| compound | space group | functional | hole effective mass [m₀] |
|---|---|---|---|
| Ba2Sr2Sb2O9 | I-4 | ML-r2SCAN | 5.4 |
| InSbSr₂Te₅ | Cmc2₁ | ML-r2SCAN+rVV10 | 0.53 |
| Cl₆RbSr₂Tl | R3 | ML-r2SCAN+rVV10 | 7.8 |
| BiGaO₆Sr | P3̄1c | ML-r2SCAN+U | 6.6 |
| Cl₅O₃OsRb₂Te₂ | R3m | ML-r2SCAN+rVV10 | 4.9 |
| Na3ScF6 | P21/c | ML-r2SCAN | 21.4 |
| Br₁₄Co₃IrLiRb₄ | C2 | ML-r2SCAN+U+rVV10 | 5.8 |
| C₂I₂MoO₂ | P2₁/c | ML-r2SCAN+rVV10 | 2.58 |
| Ga₁₈O₄₅P₄Sb₂Zn₃ | P2₁ | ML-r2SCAN | 12.6 |
| Cs2HgCl4 | Pnma | ML-r2SCAN+rVV10 | 2.54 |
| I₈K₃Na₃Sn | R3̄m | ML-r2SCAN+rVV10 | 3.09 |
| Cu₃F₂₄Hg₃Lu | P1 | ML-r2SCAN | 8.7 |
| La₅LiO₇S₅Ti₂ | Pnma | ML-r2SCAN | 1.55 |
| Cr₃NiO₉ | Cc | ML-r2SCAN+U | 8.1 |
| Bi₄MnSTe₆ | Pm | ML-r2SCAN+rVV10 | 0.65 |
| Li₂O₁₅U₃V₂ | I4₁/amd | ML-r2SCAN | 7.2 |